1. cubic zirconium nitride (100) deposited on cubic gallium phosphide (100): ML-r2SCAN+rVV10 (remark: this method failed a lab check) W_sep 1.6 J/m²
2. monolayer HfS2 on RuAl(110): ML-r2SCAN+rVV10 with HSE06 band edges (remark: this method failed a lab check) n-type Schottky barrier 0.5 eV
3. YPt2 contact to aluminum phosphide (001): ML-r2SCAN with HSE06 band edges (remark: this method failed a lab check) n-type Schottky barrier 0.5 eV
4. SiC2 in P43212: ML-r2SCANh (remark: without LO-TO splitting) ω_max(Γ) 1306 1/cm
5. silver in I4/mmm, dilute limit of Pt doping: ML-DFT (r2SCAN) enthalpy of solution from the pure element 0.0 eV
6. CoAuMg4 in P4/mmm, (001) slab: ML-DFT (r2SCAN) E_vac − EF 3.4 eV
7. amorphous Te39Si7Se54: ML-r2SCAN+rVV10 (remark: a learned potential made the glass) modulus of elasticity in tension 16 GPa
8. Hf0.41Ti0.4Si0.14La0.05OxNy glass (N/(N+O) = 0.13): ML-r2SCAN with HSE06's shift (remark: a learned potential made the glass; this method failed a lab check) estimated optical gap E_opt from Tauc extrapolation 3.7 eV
9. orthorhombic Rb2P3 (111) deposited on tetragonal copper indium diselenide (101): ML-r2SCAN+rVV10 (remark: this method failed a lab check) W_sep 0.5 J/m²
10. Zr6TiAs2 in P-62m: ML-DFT (r2SCAN) Drude plasma frequency 1.8 eV
11. junction between In0.1875Al0.8125As0.5P0.5 and InAs0.625P0.375 grown on InP(001): ML-HSE06+SOC (remark: this method failed a lab check) valence band offset ΔEv (positive if lower in the second layer) -0.4 eV
12. VNiPt2 in I4/mmm, (001) slab: ML-DFT (r2SCAN) E_vac − EF 4.7 eV